Crystal; Space group; System; Method; Surface energy [J/m²]
tetragonal ScHg2SiAs4; I-4; (102) face; ML-GGA-PBEsol; 0.45
tetragonal Zr2YN5; P4/mmm; (100) face; ML-r²SCAN; 0.92
orthorhombic HgCaSiTe4; Ama2; (110) face; ML-r2SCAN+rVV10; 0.34
rhombohedral IrCu2Sr2O6; R-3m; (10-11) face; ML-r²SCAN; 0.86
tetragonal PtPbAu5; P4/mmm; (112) face; ML-r²SCAN; 0.73
Ca2Al4Zn6Pd3O20; Imm2; (101) surface; ML-r²SCAN; 1.47
rhombohedral Ga4MgP4S; R3m; (10-10) face; ML-r²SCAN; 0.86
tetragonal GaCoNdH; P4/nmm; (001) face; ML-r²SCAN; 1.05